Machine-learning estimates, not calculations

Ca(001) in contact with Al-terminated Nb2AlC(0001) by ML-predicted r2SCAN+rVV10 (remark: this method has passed no lab check, and failed one on pairs that react) → interfacial work of separation 1.77 J m⁻²
tetragonal FePt(100)/monoclinic Ga2O3(100) junction by ML-predicted r2SCAN+rVV10 (remark: this method failed a lab check: work of separation) → interfacial work of separation 1.08 J m⁻²
I4/mmm WSi2(101) on Cmc21 MoP2(111) by ML-predicted r2SCAN+rVV10 → interfacial work of separation 2.52 J m⁻²
Pd(111) on Mo-ended Mo3Si(110) (A15 structure) by ML-predicted r2SCAN+rVV10 (remark: this method has passed no lab check, and failed one on pairs that react) → interfacial work of separation 4.61 J m⁻²
cubic TmMg(100)/orthorhombic SrHfO3(101) junction by ML-predicted r2SCAN+rVV10 (remark: this method failed a lab check: work of separation) → interfacial work of separation 2.16 J m⁻²
hexagonal Ti2GaC(0001)/HfO2(010) (Pbca) junction by ML-predicted r2SCAN+rVV10 (remark: this method failed a lab check: work of separation) → interfacial work of separation 3.34 J m⁻²
tetragonal Zr2Si(001)/cubic Ge(100) junction by ML-predicted r2SCAN+rVV10 (remark: this method failed a lab check: work of separation) → interfacial work of separation 2.96 J m⁻²
monoclinic Ir4Si5(001)/L12 ThRh3(100) junction by ML-predicted r2SCAN+rVV10 → interfacial work of separation 5.83 J m⁻²